Machine-learning estimates, not calculations

SiC, C-site Ba with an adjacent C vacancy in charge state -4, 3C / ML-estimated r2SCAN / migration barrier: 4.41 eV